Machine-learning estimates for real and hypothetical materials.

Compound	Symmetry	System	Functional	Remark	Result
In2Mg6Ir3	P-62m	-	ML-r2SCAN	-	estimated band gap 0.00 eV
F-43m BeSe (110) grown on P21/m Y2S3 (10-1)	-	-	ML-r2SCAN+rVV10	this method failed a lab check	work of separation 0.56 J/m²
LaHgW2O8	P21/c	-	ML-r2SCAN+rVV10	-	bulk modulus 66 GPa
a-B0.9Mg0.1O1.45–GaN interface	-	-	ML-r2SCAN with hybrid band edges	a learned potential made the glass; this method failed a lab check	electron barrier 4.52 eV
Zn5OS4	R3m	S_Zn, at the chemical potential limit most favorable to the defect	ML-r2SCAN+rVV10 with HSE06 band edges	further charges may be stable	formation energy with Fermi level in mid gap 3.20 eV
TaNi2Te2 homobilayer	-	-	ML-r2SCAN+rVV10	this method failed a lab check	work of separation 0.371 J/m²
BiInTe	Pnma	(0 0 1) surface	an ML model of the study of adsorption in HSE06+D4 (starting from r2SCAN+rVV10's structures)	-	adsorption energy of S by HSE06+D4 0.02 eV
Ru/BP (001) Schottky contact	-	-	ML-r2SCAN	-	interface energy 1.56 J/m²